1. a-Hf–Nb–O (27.6 at.% Hf, 4.9 at.% Nb and 67.5 at.% O): ML-r²SCAN with HSE06's shift (remark: a learned potential made the glass; this method failed a lab check) predicted E_Tauc 4.43 eV